Machine-learning estimates, not calculations

monoclinic HfO2 in P21/c, interstitial Cu next to interstitial Ni by surrogate HSE06 hybrid DFT -> E_bind (Cu_i^{2+} + Ni_i^{3+} → (Cu_i-Ni_i)^{5+}, positive means attraction) -1.12 eV
4H-silicon carbide in P63mc, Mn_i–As_C by ML-HSE06 hybrid DFT -> E_bind (E_F at the VBM, positive means attraction) -1.02 eV
α-alumina in R-3c, Ta_Al–C_Al by ML-estimated HSE06 hybrid DFT -> E_bind (neutral defects, positive means attraction) 3.33 eV
diamond cubic Si in Fd-3m, interstitial Cr next to interstitial Li by ML-estimated HSE06 hybrid DFT -> E_bind (E_F at the CBM, positive means attraction) 0.34 eV
wurtzite GaN in P63mc, Na on Ga's site next to interstitial F by ML-estimated HSE06 hybrid DFT -> E_bind (E_F at the CBM, positive means attraction) -0.28 eV